Approximate values: calculated results with some random noise added.

The predicted barrier height for holes going from SrTiO₃ to Sr₀.₅Pb₀.₅Hf₀.₇₅Ti₀.₂₅O₃ for the junction between SrTiO₃ and Sr₀.₅Pb₀.₅Hf₀.₇₅Ti₀.₂₅O₃ (substrate: KTaO₃(001)), using approximate dielectric-dependent hybrid with spin–orbit coupling, is about -0.6 eV.
Applied to a bilayer with MoSeTe on top of WSSe (remark: this method failed a lab check: barrier for holes), approximate r2SCAN+rVV10 with HSE06 band edges gives the barrier height for holes going from WSSe to MoSeTe as -0.1 eV.
Checked the approximate r2SCAN energy of the highest saddle point for an impurity jump for N migration by the vacancy mechanism in C (Fd-3m, diamond-cubic, on C's site, paired with a vacancy of C, charge -1, unpaired electrons: 2) (remark: If the spin changes on the way, to 0 unpaired electrons, the barrier in r2SCAN could be as low as 5.76 eV; If the spin changes on the way, to 0 unpaired electrons, the barrier in HSE06 could be as low as 6.05 eV, or lower if opposite spins part) and got about 4.34 eV.
Using approximate r2SCAN+rVV10 with HSE06 band edges, we find that the barrier height for electrons going from SnSe to MoTe₂ for a bilayer with MoTe₂ on top of SnSe is about -0.74 eV.
Approximate HSE06 predicts the association energy (neutral pair from neutral constituents, > 0 is attractive) for a nearest-neighbor C(Si)–Liᵢ pair in quartz (silicon dioxide) (No. 154) (remark: C_Si–Li_i can rearrange into a lower defect) to be 1.9 eV.
Estimated barrier height for electrons going from In₀.₃₁₂₅Ga₀.₆₈₇₅As to InAs₀.₆₈₇₅P₀.₃₁₂₅ for In0.3125Ga0.6875As/InAs0.6875P0.3125 on GaAs0.4375Sb0.5625(110) (approximate HSE06 with spin–orbit coupling): about 0.1 eV.
Within approximate HSE06, the trap level Et − Ev (-/3-) for a nearest-neighbor C(O)–N(O) pair in HZO (No. 7, ordered alloy) (remark: a level of C_O–N_O may be missing) comes to 4.1 eV.
If you need the association energy (neutral pair from neutral constituents, > 0 is attractive) for Ca on Ga's site next to interstitial Ga in wurtzite GaN (P63mc), approximate HSE06 gives 3.53 eV.
Within the approximate r2SCAN+rVV10 with HSE06 band edges approximation, the barrier height for holes going from PtTeSe to HfSSe for a bilayer with HfSSe on top of PtTeSe (remark: this method failed a lab check: barrier for holes) takes the value 0.44 eV.
